Estimated by a model fitted to DFT

Q: What does ML-predicted r2SCAN+rVV10 give for CoAl(110)/Ti-terminated Ti2SnC(0001) (remark: this method has passed no lab check, and failed one on pairs that react)?
A: The work of interfacial separation per unit area is 4.66 J/m2.

Task: estimate the ML-predicted r2SCAN+rVV10 result for Fm-3m DyH2(111) on Fm-3m Ir(100).
Answer: interface separation energy 3.84 J/m2

Task: estimate the ML-predicted r2SCAN+rVV10 result for RbSmO2(0001) [R-3m]/BeO2H2(011) [P212121].
Answer: interface separation energy 0.24 J/m2

Task: estimate the ML-predicted r2SCAN+rVV10 result for LuMg(100) [Pm-3m]/CdSe(10-10) [P63mc] (remark: this method failed a lab check: work of separation).
Answer: interface separation energy 2.25 J/m2

Task: estimate the ML-predicted r2SCAN+rVV10 result for NiAl(110) [Pm-3m]/Ir4Si5(001) [P21/m].
Answer: interface separation energy 3.11 J/m2

Q: What does ML-predicted r2SCAN+rVV10 give for P-6m2 WC(11-20) on P63/mmc Tm(10-10)?
A: The interface separation energy is 3.96 J/m2.

Q: What does ML-predicted r2SCAN+rVV10 give for NiSi2(111) [Fm-3m]/SnO(001) [P4/nmm] (remark: this method failed a lab check: work of separation)?
A: The interface separation energy is 0.52 J/m2.

Q: What does ML-predicted r2SCAN+rVV10 give for SiB3(100) [Imma]/GeTe(110) [Fm-3m]?
A: The interface separation energy is 2.11 J/m2.

Q: What does ML-predicted r2SCAN+rVV10 give for Pt(111) on Si-ended La2SiO5(010) (X1 oxyorthosilicate structure) (remark: this method failed a lab check: a work of adhesion's change between two substrates)?
A: The work of interfacial separation per unit area is 0.99 J/m2.

Q: What does ML-predicted r2SCAN+rVV10 give for Ir(001)/Sn-terminated Ti2SnC(0001) (remark: this method has passed no lab check, and failed one on pairs that react)?
A: The work of interfacial separation per unit area is 4.27 J/m2.

Q: What does ML-predicted r2SCAN+rVV10 give for Ta4AlC3(0001) [P63/mmc]/TiSi2(001) [Cmcm]?
A: The interface separation energy is 4.35 J/m2.

Q: What does ML-predicted r2SCAN+rVV10 give for CaTi2O4(001) [Cmcm]/ScSi(001) [Cmcm]?
A: The interface separation energy is 1.46 J/m2.

Task: estimate the ML-predicted r2SCAN+rVV10 result for Pm-3m ThRh3(111) on Fm-3m Mg2Ge(111) (remark: this method failed a lab check: work of separation).
Answer: interface separation energy 2.17 J/m2

Task: estimate the ML-predicted r2SCAN+rVV10 result for Au(111) [Fm-3m]/HfMo2(100) [Fd-3m].
Answer: interface separation energy 3.91 J/m2

Q: What does ML-predicted r2SCAN+rVV10 give for FeAl6(100) [Cmcm]/Na(110) [Im-3m]?
A: The interface separation energy is 1.07 J/m2.

Task: estimate the ML-predicted r2SCAN+rVV10 result for YCo5(11-21) [P6/mmm]/KCl(110) [Fm-3m] (remark: this method failed a lab check: work of separation).
Answer: interface separation energy 0.67 J/m2

Q: What does ML-predicted r2SCAN+rVV10 give for Im-3m Cr(111) on Im-3m Mo(110)?
A: The interface separation energy is 4.37 J/m2.

Task: estimate the ML-predicted r2SCAN+rVV10 result for WSi2(101) [I4/mmm]/Nb3Sn(110) [Pm-3n].
Answer: interface separation energy 5.08 J/m2

Q: What does ML-predicted r2SCAN+rVV10 give for Nb6C5(11-1) [C2/m]/Nb3Pt(111) [Pm-3n]?
A: The interface separation energy is 4.32 J/m2.

Q: What does ML-predicted r2SCAN+rVV10 give for Bi3Se4(0001) [R-3m]/AlPO4(0001) [P3121] (remark: this method failed a lab check: work of separation)?
A: The interface separation energy is 0.38 J/m2.

Q: What does ML-predicted r2SCAN+rVV10 give for SmRh(100) [Pm-3m]/Nb3Sn(100) [Pm-3n]?
A: The interface separation energy is 4.29 J/m2.

Task: estimate the ML-predicted r2SCAN+rVV10 result for R-3m Pt2Te3(0001) on F-43m ZnSe(111)A (remark: this method failed a lab check: work of separation).
Answer: interface separation energy 0.41 J/m2

Task: estimate the ML-predicted r2SCAN+rVV10 result for Pt2Si(101) [I4/mmm]/Pt3Ge2(101) [Pnma].
Answer: interface separation energy 2.28 J/m2

Task: estimate the ML-predicted r2SCAN+rVV10 result for CrB(010) [Cmcm]/NdS(100) [Fm-3m].
Answer: interface separation energy 2.88 J/m2

Task: estimate the ML-predicted r2SCAN+rVV10 result for PdCu3(111) [Pm-3m]/TiSi2(001) [Cmcm].
Answer: interface separation energy 3.24 J/m2

Q: What does ML-predicted r2SCAN+rVV10 give for ScPt3(111) [Pm-3m]/NdS(100) [Fm-3m]?
A: The interface separation energy is 2.26 J/m2.

Task: estimate the ML-predicted r2SCAN+rVV10 result for MoGe2(100) [Pnma]/MgF2(110) [P42/mnm] (remark: this method failed a lab check: work of separation).
Answer: interface separation energy 0.35 J/m2

Q: What does ML-predicted r2SCAN+rVV10 give for MgCl2(0001) [P-3m1]/SrO(100) [Fm-3m]?
A: The interface separation energy is 0.25 J/m2.

Q: What does ML-predicted r2SCAN+rVV10 give for P4/mmm CuAu(110) on P6/mmm CoSn(20-21)?
A: The interface separation energy is 2.46 J/m2.

Task: estimate the ML-predicted r2SCAN+rVV10 result for ScB2(11-20) [P6/mmm]/Si3Ge(110) [P-4m2] [diamond structure (100)] (remark: this method failed a lab check: work of separation).
Answer: interface separation energy 3.08 J/m2

Q: What does ML-predicted r2SCAN+rVV10 give for CuZn(110)/MoO2(100) (remark: this method has passed no lab check, and failed one on pairs that react)?
A: The work of interfacial separation per unit area is 1.39 J/m2.

Q: What does ML-predicted r2SCAN+rVV10 give for CoGe(100) [C2/m]/ZrRh3(111) [Pm-3m]?
A: The interface separation energy is 3.78 J/m2.